Within ML-r2SCAN, CsPrTe3Zn (112) (No. 63) (remark: 4f levels left out) is found to have an ionization energy of 4.85 eV.

The (120) surface of HgZn2BeO4 (Fdd2) was studied in ML-r²SCAN+rVV10, where its ionization energy equals 6.06 eV.

Within ML-r2SCAN, AgNaTe (111) (No. 129) is found to have an ionization energy of 4.28 eV.

Within ML-r²SCAN+rVV10, As2B3Cu3Ge4P12 (10-14) (No. 194) is found to have an ionization energy of 5.00 eV.

Within ML-r2SCAN, MgTb2Te4 (010) (No. 62) (remark: 4f levels left out) is found to have an ionization energy of 5.62 eV.

Within ML-r²SCAN+U, the (111) surface of La2CoGaS6 (P21/c) is found to have an ionization energy of 5.82 eV.

The (010) surface of Sr2F5 (Ibam) was studied in ML-r2SCAN, where its ionization energy equals 8.46 eV.

Within ML-r²SCAN+rVV10, AgAsCa (001) (No. 129) is found to have an ionization energy of 2.69 eV.

Within ML-r2SCAN, O6SbScSn (0001) (No. 149) is found to have an ionization energy of 8.19 eV.

The (100) surface of Rb2SiV4O9 (C2) was studied in ML-r2SCAN, where its ionization energy equals 1.67 eV.

The (20-3) surface of MgBe2S3 (C2/m) was studied in ML-r2SCAN, where its ionization energy equals 6.34 eV.

As2Cu3Ge2O12 (100) (No. 201) was studied in ML-r²SCAN+U, where its ionization energy equals 6.94 eV.

Within ML-r2SCAN, O7Sr3Ti2 (100) (No. 13) is found to have an ionization energy of 4.11 eV.

Within ML-r²SCAN+rVV10, HgSSe (110) (No. 198) is found to have an ionization energy of 5.28 eV.

As3Cd2SbSi2 (001) (No. 5) was studied in ML-r²SCAN+rVV10, where its ionization energy equals 4.78 eV.

Be2O5Te (100) (No. 15) was studied in ML-r²SCAN+rVV10, where its ionization energy equals 7.69 eV.

N16Si11Ti (010) (No. 6) was studied in ML-r2SCAN, where its ionization energy equals 5.58 eV.

Ca4S5Zn (001) (No. 87) was studied in ML-r2SCAN, where its ionization energy equals 5.16 eV.

Within ML-r2SCAN, Cu4Ge2S7Sn (010) (No. 9) is found to have an ionization energy of 5.21 eV.

Within ML-r2SCAN, Ag2HfO3 (31-1) (No. 15) is found to have an ionization energy of 5.60 eV.

Within ML-r²SCAN+U, lanthanum gallate (121) (No. 62) is found to have an ionization energy of 6.48 eV.

Within ML-r²SCAN+U, Ge2In2Ni2O9 (01-12) (No. 165) is found to have an ionization energy of 6.14 eV.

BeO3SrZn (021) (No. 9) was studied in ML-r2SCAN, where its ionization energy equals 4.91 eV.

The (001) surface of BaBi2Al2O7 (I4/mmm) was studied in ML-r2SCAN, where its ionization energy equals 4.38 eV.

Within ML-r2SCAN, ordered Ge0.5Si0.5Se2 (001) (No. 14) is found to have an ionization energy of 6.15 eV.

Within ML-r2SCAN, the (011) surface of Sr2SnSe3F2 (Pnma) is found to have an ionization energy of 5.26 eV.

Within ML-r²SCAN+rVV10, At4LiSb (001) (No. 12) is found to have an ionization energy of 5.69 eV.

CsNp2O7 (20-3) (No. 10) was studied in ML-r2SCAN, where its ionization energy equals 5.70 eV.

Within ML-r2SCAN, FeGaO5Si (010) (No. 62) is found to have an ionization energy of 7.54 eV.

Within ML-r2SCAN, the (001) surface of KSc4CN3 (Cmcm) is found to have an ionization energy of 1.32 eV.

Ag4F28Ru4Zn (001) (No. 2) was studied in ML-r²SCAN+rVV10, where its ionization energy equals 8.30 eV.

AlGeK (0001) (No. 194) was studied in ML-r2SCAN, where its ionization energy equals 1.27 eV.